A fitted model's guesses for real and hypothetical materials (not first-principles results).

Task: estimate the ML-r²SCAN result for Co13Ge3 (Pm-3m).
Answer: average linear thermal expansion coefficient at 300 K 13.2 ×10⁻⁶ K⁻¹

Task: estimate the ML-r2SCAN, quasi-harmonic to first order result for Sc6Pt5Zn (Pmna).
Answer: α_V/3 at 300 K (r2SCAN) 11.7 ×10⁻⁶ K⁻¹

Task: estimate the ML-r2SCAN, quasi-harmonic to first order result for In7BIr7W4 (P63/mmc).
Answer: α_V/3 at 300 K (r2SCAN) 7.6 ×10⁻⁶ K⁻¹

Q: What does ML-r2SCAN, quasi-harmonic to first order give for V2WMn (Fm-3m)?
A: The α_V/3 at 300 K (r2SCAN) is 7.8 ×10⁻⁶ K⁻¹.

Q: What does ML-r2SCAN, quasi-harmonic to first order give for ScHfAu4 (F-43m)?
A: The α_V/3 at 300 K (r2SCAN) is 13.4 ×10⁻⁶ K⁻¹.

Q: What does ML-r2SCAN, quasi-harmonic to first order give for Co4NiGa2 (R-3m)?
A: The α_V/3 at 300 K (r2SCAN) is 13.4 ×10⁻⁶ K⁻¹.

Q: What does ML-r2SCAN+rVV10, quasi-harmonic to first order give for La2AlTe (Cmcm)?
A: The α_V/3 at 300 K (r2SCAN) is 10.6 ×10⁻⁶ K⁻¹.

Q: What does ML-r2SCAN, quasi-harmonic to first order give for AlGaSi2Ge2As2 (P-3m1)?
A: The α_V/3 at 300 K (r2SCAN) is 5.0 ×10⁻⁶ K⁻¹.

Q: What does ML-r2SCAN, quasi-harmonic to first order give for Sr2FeO5 (Pnma)?
A: The α_V/3 at 300 K (r2SCAN) is 14.4 ×10⁻⁶ K⁻¹.

Task: estimate the ML-r2SCAN, quasi-harmonic to first order result for Ba4Rh3C5 (C2/m).
Answer: α_V/3 at 300 K (r2SCAN) 9.1 ×10⁻⁶ K⁻¹

Task: estimate the ML-r2SCAN, quasi-harmonic to first order result for Ti3MnGe4O12 (Cm).
Answer: α_V/3 at 300 K (r2SCAN) 7.5 ×10⁻⁶ K⁻¹

Task: estimate the ML-r2SCAN, quasi-harmonic to first order result for cobalt mononitride (P-6m2).
Answer: α_V/3 at 300 K (r2SCAN) 7.6 ×10⁻⁶ K⁻¹

Task: estimate the ML-r2SCAN, quasi-harmonic to first order result for Sc3Ni2Re4 (Cmcm).
Answer: α_V/3 at 300 K (r2SCAN) 6.9 ×10⁻⁶ K⁻¹

Q: What does ML-r2SCAN, quasi-harmonic to first order give for In4TiS8 (R-3m)?
A: The α_V/3 at 300 K (r2SCAN) is 15.9 ×10⁻⁶ K⁻¹.

Q: What does ML-r2SCAN+rVV10, quasi-harmonic to first order give for indium selenobromide (P2_1/c)?
A: The α_V/3 at 300 K (r2SCAN) is 21.7 ×10⁻⁶ K⁻¹.

Task: estimate the ML-r2SCAN, quasi-harmonic to first order result for Ni5Ge3 (P-62m).
Answer: α_V/3 at 300 K (r2SCAN) 13.7 ×10⁻⁶ K⁻¹

Q: What does ML-r²SCAN give for Mg2Zr6CN7 (Cm)?
A: The average linear thermal expansion coefficient at 300 K is 7.1 ×10⁻⁶ K⁻¹.

Task: estimate the ML-r2SCAN+rVV10 result for CuGeAsSe (Pmn21).
Answer: average linear thermal expansion coefficient at 300 K 8.9 ×10⁻⁶ K⁻¹

Q: What does ML-r2SCAN+rVV10, quasi-harmonic to first order give for lithium metathiogermanate (P1)?
A: The α_V/3 at 300 K (r2SCAN) is 15.7 ×10⁻⁶ K⁻¹.

Q: What does ML-r²SCAN give for aluminum orthoniobate (P2/c)?
A: The average linear thermal expansion coefficient at 300 K is 5.5 ×10⁻⁶ K⁻¹.

Q: What does ML-r²SCAN give for Ni2ZrZn (Fm-3m)?
A: The average linear thermal expansion coefficient at 300 K is 12.8 ×10⁻⁶ K⁻¹.

Q: What does ML-r2SCAN, quasi-harmonic to first order give for MnGeOSe (P2_1/c)?
A: The α_V/3 at 300 K (r2SCAN) is 13.3 ×10⁻⁶ K⁻¹.

Q: What does ML-r2SCAN, quasi-harmonic to first order give for Li2NbTe (P-6m2)?
A: The α_V/3 at 300 K (r2SCAN) is 21.1 ×10⁻⁶ K⁻¹.

Q: What does ML-r²SCAN give for calcium pyroselenite (Pbcn)?
A: The average linear thermal expansion coefficient at 300 K is 11.9 ×10⁻⁶ K⁻¹.